{"compound": "Ca2AuP", "space_group": "Fm-3m", "method": "ML-HSE06 hybrid DFT", "electronic permittivity": 26.0}
{"compound": "Ca₄EuO(NdO₃)₃", "space_group": "P2₁/m", "method": "ML-r2SCAN and HSE06", "electronic permittivity": 3.62}
{"compound": "Cu₂GeF₈", "space_group": "C2/m", "method": "ML-HSE06 hybrid DFT", "electronic permittivity": 2.30}
{"compound": "NaCaLa2OsO6", "space_group": "P21", "method": "ML-HSE06 hybrid DFT", "electronic permittivity": 4.43}
{"compound": "Ag2GaBO4", "space_group": "I-4", "method": "ML-HSE06 hybrid DFT", "electronic permittivity": 4.05}
{"compound": "MnTiGeO₅", "space_group": "Pnnm", "method": "ML-HSE06 hybrid DFT", "electronic permittivity": 3.84}
{"compound": "ZrSi₃₁C₃₂", "space_group": "P6₃mc", "method": "ML-r2SCAN meta-GGA", "electronic permittivity by r2SCAN": 6.83}
{"compound": "Ca₃FeN₃", "space_group": "R3̄", "method": "ML-r2SCAN meta-GGA", "electronic permittivity by r2SCAN": 7.58}